Machine-learning estimates for known or invented materials (not first-principles results).

crystal & symmetry & case & functional & remark & result \\
\hline
TlS$_2$AtO$_8$(131) surface & C2/m, No. 12 & - & ML-r2SCAN & - & surface energy per unit area 0.19 J/m² \\
MgMoSi$_{62}$ & P$\bar{1}$, No. 2 & - & ML-HSE06 & - & predicted band-gap energy 0.74 eV \\
gold(100) contact to single-layer bismuth selenide & - & - & ML-r²SCAN+rVV10 with HSE06 band edges & this method failed a lab check & Schottky barrier Φ$_n$ -0.71 eV \\
BaAg$_2$TiS$_4$ & I222, No. 23 & - & ML-r²SCAN+rVV10 & - & static dielectric constant κ 14.5 \\
gallium(010) bonded to osmium diboride (210) & - & - & ML-r²SCAN+rVV10 & this method failed a lab check & interfacial work of separation 2.47 J/m² \\
Zr8Fe19Ge13 & I-42m & (102) surface & ML-r2SCAN & - & surface energy per unit area 1.86 J/m² \\
K$_2$HfBr$_2$Cl$_4$ & C2/m, No. 12 & - & ML-r²SCAN+rVV10 & - & electron band mass 2.14 m0 \\
LaAlF$_6$(10$\bar{1}$4) surface & R$\bar{3}$, No. 148 & - & ML-r2SCAN & - & VBM depth below vacuum 9.38 eV \\
Ag5Zn6Ga & C2/m & - & ML-r2SCAN & - & ω$_p$ 7.82 eV \\
niobium digermanide on a germanium(111) substrate & - & - & ML-r²SCAN with HSE06 band edges & this method failed a lab check & Schottky barrier Φ$_n$ 0.61 eV \\
SrO-MgO-La$_2$O$_3$-SiO$_2$ glass (molar ratio 61.2:25.1:9.3:4.4) & - & - & ML-HSE06 & a learned potential made the glass & predicted E$_g$ including tail states 4.20 eV \\
ZrO$_2$-MgO glass (molar ratio 74:26) & - & - & ML-r²SCAN+rVV10 & a learned potential made the glass & mass per unit volume 5.04 g/cm^3 \\
La12Fe6Sb & Im-3 & - & ML-r2SCAN & - & ω$_p$ 1.83 eV \\
Ca4Al2O & I4/mmm & (101) surface & ML-r2SCAN & - & surface energy per unit area 0.74 J/m² \\
Sr$_2$AlAu$_6$Ge & P$\bar{1}$, No. 2 & - & ML-r2SCAN & - & ω$_p$ 4.03 eV \\
Cs$_2$Rb$_2$TeSe & P4mm, No. 99 & Cs self-interstitial & ML-HSE06 & further charges may be stable & trap level E$_t$ − E$_v$ (+/0) 2.70 eV \\
Cd$_3$CaNi$_2$W$_2$O$_{12}$ & P1, No. 1 & - & ML-r²SCAN+U & without LO-TO splitting & highest phonon wavenumber at q = 0 (without LO–TO splitting) 840 cm-1 \\
CaRhAgSi$_2$ & P4/nmm, No. 129 & - & ML-r2SCAN & - & ω$_p$ 4.79 eV \\
platinum(111) bonded to rutile-type titanium dioxide (110) & - & - & ML-r²SCAN+rVV10 & this method failed a lab check & interfacial work of separation 0.93 J/m² \\
orthorhombic Gd$_2$Mo$_3$O$_{12}$ & - & neutral vacant O site, in the oxygen-rich limit & ML-r2SCAN & - & ΔE$_f$ 5.02 eV \\
Ima2 Ba2In2O5(100) on F-43m GaAs(100) & - & - & ML-r²SCAN+rVV10 & this method failed a lab check & interfacial work of separation 2.67 J/m² \\
RuCu3Si8P12 & P1 & P vacancy & ML-HSE06 & further charges may be stable & trap level E$_t$ − E$_v$ (0/−) 0.64 eV \\
Zn$_{0.4375}$Cd$_{0.125}$Mg$_{0.4375}$S$_{0.125}$Se$_{0.8125}$Te$_{0.0625}$/Al$_{0.25}$Ga$_{0.75}$As$_{0.75}$Sb$_{0.25}$, (001) orientation, at the in-plane lattice constant of In$_{0.25}$Al$_{0.75}$As & - & - & ML-HSE06 + spin-orbit coupling & this method failed a lab check & electron barrier from the first layer into the second layer 0.05 eV \\
NaBiSeS & C2/m, No. 12 & - & ML-HSE06 & - & predicted band-gap energy 1.69 eV \\
Ca$_3$ScGaSiS$_8$ & Pc, No. 7 & - & ML-HSE06 & - & predicted band-gap energy 3.56 eV \\
CuAg$_2$Au & Im$\bar{3}$, No. 204 & - & ML-r2SCAN & - & predicted band-gap energy 0.00 eV \\
Zr$_2$PoO$_6$(110) surface & P$\bar{1}$, No. 2 & - & ML-r2SCAN & - & VBM depth below vacuum 6.30 eV \\
amorphous Si19Ge65Te16 & - & - & an ML model of a learned potential & - & density (d) 4.70 g/cm^3 \\
lithium on an AlGaN$_2$(000$\bar{1}$) substrate & - & - & ML-r2SCAN & - & interfacial energy -0.05 J/m² \\
Ca2TiSnSi2O10 & P-1 & Ga on Si's site & ML-r²SCAN with HSE06 band edges & further charges may be stable & trap level E$_t$ − E$_v$ (+/0) 0.76 eV \\
CoPtAs$_2$(10$\bar{2}$) surface & P2$_1$/m, No. 11 & - & ML-r2SCAN & - & H$_2$O adsorption energy (r2SCAN) -0.39 eV \\
Sr2GdTaO6 & P21/c & Sr and Ta on each other's sites, charge: 0 & ML-r2SCAN & - & formation energy of a pair of neighbouring anti-site defects 3.51 eV \\